Neural-network predictions for real and hypothetical materials (not calculations)

When (Ra,Dy)O_x-inserted amorphous SiO2/HfO2 (inserted cations: 75% Ra, 25% Dy) is calculated with ML-r²SCAN (remark: a learned potential made the glass; this method failed a lab check; the HfO2 is largely crystalline), the ΔV_th is -0.944 V.
We ran ML-r²SCAN on (Na,Dy)O_x-inserted amorphous SiO2/HfO2 (inserted cations: 75% Na, 25% Dy) (remark: a learned potential made the glass; this method failed a lab check; the HfO2 is largely crystalline) and found that its ΔV_th is -1.351 V.
We ran ML-r²SCAN on (Ce,Ge)O_x-inserted amorphous SiO2/HfO2 (inserted cations: 50% Ce, 50% Ge) (remark: a learned potential made the glass; this method failed a lab check; the HfO2 is largely crystalline) and found that its ΔV_th is -0.401 V.
We ran ML-r²SCAN on (Th,Be)O_x-inserted amorphous SiO2/HfO2 (inserted cations: 75% Th, 25% Be) (remark: a learned potential made the glass; this method failed a lab check; the HfO2 is largely crystalline) and found that its ΔV_th is -0.318 V.
We ran ML-r²SCAN on an amorphous SiO2/HfO2 gate stack with 3.6×10¹⁴ cations/cm² in its 50% Na–50% Sc oxide dipole layer (remark: a learned potential made the glass; this method failed a lab check; the HfO2 is largely crystalline) and found that its ΔV_th is -0.969 V.
When (In,V)O_x-inserted amorphous SiO2/HfO2 (inserted cations: 50% In, 50% V) is calculated with ML-r²SCAN (remark: a learned potential made the glass; this method failed a lab check; the HfO2 is largely crystalline), the ΔV_th is -0.144 V.
We ran ML-r²SCAN on amorphous SiO2/HfO2 with an oxide layer of 75% Al and 25% Rb (remark: a learned potential made the glass; this method failed a lab check; the HfO2 is largely crystalline) and found that its ΔV_th is -0.569 V.
We ran ML-r²SCAN on an amorphous SiO2/HfO2 stack with a layer of tantalum oxide (remark: a learned potential made the glass; this method failed a lab check; the HfO2 is largely crystalline) and found that its ΔV_th is -0.220 V.
When (Rb,Mo)O_x-inserted amorphous SiO2/HfO2 (inserted cations: 75% Rb, 25% Mo) is calculated with ML-r²SCAN (remark: a learned potential made the glass; this method failed a lab check; the HfO2 is largely crystalline), the ΔV_th is -1.651 V.
When (Y,Pr)O_x-inserted amorphous SiO2/HfO2 (inserted cations: 75% Y, 25% Pr) is calculated with ML-r²SCAN (remark: a learned potential made the glass; this method failed a lab check; the HfO2 is largely crystalline), the ΔV_th is -0.457 V.
When (Tb,Po)O_x-inserted amorphous SiO2/HfO2 (inserted cations: 50% Tb, 50% Po) is calculated with ML-r²SCAN (remark: a learned potential made the glass; this method failed a lab check; the HfO2 is largely crystalline), the ΔV_th is -0.727 V.
When (C,Sm)O_x-inserted amorphous SiO2/HfO2 (inserted cations: 50% C, 50% Sm) is calculated with ML-r²SCAN (remark: a learned potential made the glass; this method failed a lab check; the HfO2 is largely crystalline), the ΔV_th is -0.479 V.
We ran ML-r²SCAN on (Te,Ce)O_x-inserted amorphous SiO2/HfO2 (inserted cations: 75% Te, 25% Ce) (remark: a learned potential made the glass; this method failed a lab check; the HfO2 is largely crystalline) and found that its ΔV_th is -0.744 V.
We ran ML-r²SCAN on (P,Tl)O_x-inserted amorphous SiO2/HfO2 (inserted cations: 50% P, 50% Tl) (remark: a learned potential made the glass; this method failed a lab check; the HfO2 is largely crystalline) and found that its ΔV_th is -0.945 V.
We ran ML-r²SCAN on (Pm,Zr)O_x-inserted amorphous SiO2/HfO2 (inserted cations: 75% Pm, 25% Zr) (remark: a learned potential made the glass; this method failed a lab check; the HfO2 is largely crystalline) and found that its ΔV_th is -0.441 V.
We ran ML-r²SCAN on (Pa,V)O_x-inserted amorphous SiO2/HfO2 (inserted cations: 75% Pa, 25% V) (remark: a learned potential made the glass; this method failed a lab check; the HfO2 is largely crystalline) and found that its ΔV_th is -0.258 V.
When the a-SiO2/a-HfO2 interface with BO_x interlayer (B dose 3.6×10¹⁴ cm⁻²) is calculated with ML-r²SCAN (remark: a learned potential made the glass; this method failed a lab check; the HfO2 is largely crystalline), the ΔV_th is -0.140 V.
When (Ho,Lu)O_x-inserted amorphous SiO2/HfO2 (inserted cations: 75% Ho, 25% Lu) is calculated with ML-r²SCAN (remark: a learned potential made the glass; this method failed a lab check; the HfO2 is largely crystalline), the ΔV_th is -0.314 V.
We ran ML-r²SCAN on (Yb,Zr)O_x-inserted amorphous SiO2/HfO2 (inserted cations: 75% Yb, 25% Zr) (remark: a learned potential made the glass; this method failed a lab check; the HfO2 is largely crystalline) and found that its ΔV_th is -0.199 V.
When (Ge,U)O_x-inserted amorphous SiO2/HfO2 (inserted cations: 50% Ge, 50% U) is calculated with ML-r²SCAN (remark: a learned potential made the glass; this method failed a lab check; the HfO2 is largely crystalline), the ΔV_th is -0.202 V.
When (Sm,Mo)O_x-inserted amorphous SiO2/HfO2 (inserted cations: 75% Sm, 25% Mo) is calculated with ML-r²SCAN (remark: a learned potential made the glass; this method failed a lab check; the HfO2 is largely crystalline), the ΔV_th is -0.380 V.
We ran ML-r²SCAN on amorphous SiO2/HfO2 with an oxide layer of 75% Te and 25% Sm (remark: a learned potential made the glass; this method failed a lab check; the HfO2 is largely crystalline) and found that its ΔV_th is -0.700 V.
When (Sr,Be)O_x-inserted amorphous SiO2/HfO2 (inserted cations: 75% Sr, 25% Be) is calculated with ML-r²SCAN (remark: a learned potential made the glass; this method failed a lab check; the HfO2 is largely crystalline), the ΔV_th is -0.956 V.